Rough figures, taken from calculations and perturbed at random.

For the segregation energy from the bulk of B for Ge in plane 4 (site 3, with 3 Ge and 1 Si as neighbours) at a contact of amorphous Ti0.50(Si,Ge)0.50 on Si0.5Ge0.5, sample 3, approximate r2SCAN (VASP, unrelaxed) yields about -0.19 eV.
For B for Ge in plane 2 (site 2, with 4 Ge as neighbours) at a contact of amorphous Ti0.50Ge0.50 on Ge, sample 1, the approximate r2SCAN (VASP, relaxed, force limit: 0.01) segregation energy from the bulk is about 0.43 eV.
The approximate r2SCAN (VASP, relaxed, k points: 4) result for the segregation energy from the bulk of Si-site As at the junction of amorphous Co$_{0.50}$Si$_{0.50}$ with Si (sample no. 2, layer 1, site no. 1, local environment: 1 Co, 3 Si) is about -0.5 eV.
Note on Al for Ge in plane 1 (site 2, with 3 Ti, 2 Ge and 1 Si as neighbours) at a contact of amorphous Ti0.50(Si,Ge)0.50 on Si0.5Ge0.5, sample 10: segregation energy from the bulk with approximate HSE06 + SOC is -0.6 eV.
Applied to a-Ti$_{0.33}$(Si,Ge)0.67/Si$_{0.5}$Ge$_{0.5}$ (contact sample 4, dopant: Se on Ge, plane 5, site 3, NN: 1 Ge, 3 Si), approximate r2SCAN (Ansatz, on VASP's structure, k points: 4) gives the segregation energy from the bulk as about -0.6 eV.
The predicted segregation energy from the bulk for the S-doped a-Ti$_{0.50}$Si$_{0.50}$/Si contact (sample 19, dopant on Si site 1 in plane 2, with 4 Si neighbors), using approximate HSE06 + SOC, is about -2.19 eV.
The segregation energy from the bulk obtained with approximate r2SCAN (Ansatz, unrelaxed) for C for Ge in the film (site 11, with 6 Ti and 2 Si as neighbours) at a contact of amorphous Ti0.50(Si,Ge)0.50 on Si0.5Ge0.5, sample 10 is -0.3 eV.
This section concerns the Al-doped a-Ti$_{0.50}$Si$_{0.50}$/Si contact (sample 9, dopant on Si site 4 in plane 4, with 4 Si neighbors), whose segregation energy from the bulk in approximate r2SCAN (Ansatz, on VASP's structure) is about -1.0 eV.
Within the approximate r2SCAN (VASP, relaxed) approximation, the segregation energy from the bulk for substitutional P on Si site 3 (3 Ti, 1 Ge and 2 Si neighbors) in the amorphous Ti$_{0.50}$(Si,Ge)0.50 contact layer on Si$_{0.5}$Ge$_{0.5}$ (sample 17) takes the value -0.96 eV.
The approximate r2SCAN (VASP, relaxed, force limit: 0.01) segregation energy from the bulk for the gallium dopant occupying germanium site 11, surrounded by 5 Ti, 2 Ge and 1 Si, in the film of an a-Ti$_{0.50}$(Si,Ge)0.50-on-Si$_{0.5}$Ge$_{0.5}$ contact (sample 11) is about -0.67 eV.
Approximate r2SCAN (VASP, relaxed) puts the segregation energy from the bulk for the B impurity occupying Si site 11 in the amorphous Ti$_{0.33}$Si$_{0.67}$ contact film on Si (sample 4, neighbouring atoms: 5 Ti and 3 Si) at -0.61 eV.
For Si-site C at the junction of amorphous Ti$_{0.62}$(Si,Ge)0.38 with Si$_{0.5}$Ge$_{0.5}$ (sample no. 1, layer 4, site no. 2, local environment: 2 Ge, 2 Si), approximate r2SCAN (VASP, relaxed) gives the segregation energy from the bulk as about -0.25 eV.
The segregation energy from the bulk that approximate r2SCAN (VASP, relaxed) assigns to the As-doped a-Y$_{0.33}$Si$_{0.67}$/Si contact (sample 4, dopant on Si site 3 in plane 3, with 4 Si neighbors) is -0.56 eV.
Question: For Si-site As at the junction of amorphous Mo$_{0.33}$Si$_{0.67}$ with Si (sample no. 1, layer 1, site no. 1, local environment: 1 Mo, 4 Si), what is the segregation energy from the bulk in approximate HSE06 + SOC? Answer: about -0.8 eV.
